Rough figures, taken from calculations and perturbed at random

formula; system; method; binding energy (energy cost of separating the pair) for (N_O-Li_i)^0 formed from N_O^- + Li_i^+ [eV]
monoclinic HfO2; Li_i-N_O; approximate HSE06; 0.08